Calculated results with some random noise added

crystal, system, functional, "binding energy (Mg_{Hf}[2-] + Ta_{Hf}[1-] ⇌ (Mg_{Hf}-Ta_{Hf})[3-], isolated defects minus complex) [eV]"
monoclinic HfO2, pair made of tantalum on the hafnium site and magnesium on the hafnium site (TaHf–MgHf), approximate HSE06, -0.53